Output of a DFT surrogate for possibly hypothetical materials (not first-principles results).

## YAgAl (P4/mmm)
ML-r²SCAN results
plasma frequency: 4.4 eV

## (001)-oriented Er2CoV4Ge2 surface (I4/mmm)
an ML model of the study of adsorption in HSE06+D4 (starting from r²SCAN's structures) results
adsorption energy of H by HSE06+D4: -0.5 eV

## CdGaSbSe (R3m), indium substitutional on cadmium (In_{Cd})
ML-HSE06 results
remark: further charges may be stable
transition level above valence band (+1/0): 1.0 eV

## Fm-3m Cu(100) on C2/c NdNbO4(010)
ML-r²SCAN+rVV10 results
remark: this method failed a lab check
work of separation: 0.8 J/m²

## 1L-InSe/Ni(111)
ML-r²SCAN+rVV10 with HSE06 band edges results
remark: this method failed a lab check
electron barrier: 0.4 eV

## ZnAs(010) [Pbca] deposited on NbTe4(100) [P4/mcc]
ML-r²SCAN+rVV10 results
remark: this method failed a lab check
work of separation: 0.5 J/m²

## (001)-oriented Ar2Rb4CdInGe2 surface (P-1)
ML-r²SCAN+rVV10 results
ionization energy: 2.2 eV

## glassy MgTeSe (atomic ratio Mg:Te:Se = 25:39:36)
ML-r²SCAN+rVV10 results
remark: a learned potential made the glass
density: 4.8 g/cm³

## YB14PSe8 (P1), (101) surface
ML-r²SCAN+rVV10 results
surface energy: 0.8 J/m²

## InCaO4 (P21/c), at 300 K
ML-r²SCAN results
isotopically pure lattice thermal conductivity: 4 W/(m K)

## Rb2AgTaTe4 (C2/m)
ML-HSE06 results
predicted band gap: 1.7 eV

## Cs8Bi2Sr (Immm)
ML-HSE06 results
predicted band gap: 0.0 eV

## Sr3Mg2Cu2As4 (P-3m1), lithium substitutional on strontium (Li_{Sr}), under the most favorable growth conditions for the defect
ML-r²SCAN with HSE06 band edges results
remark: further charges may be stable
formation energy with Fermi level in mid gap: 0.1 eV

## Au3Zr gate on amorphous HfO2
ML-r²SCAN results
remark: a learned potential made the glass; this method failed a lab check
effective work function: 3.9 eV

## Be15Zn5Se6S13 (C2/m)
ML-r²SCAN results
shear modulus: 49 GPa

## Pt3Sn(111)/rock salt-type MgO(001) stack
ML-r²SCAN+rVV10 results
remark: this method failed a lab check
work of separation: 0.9 J/m²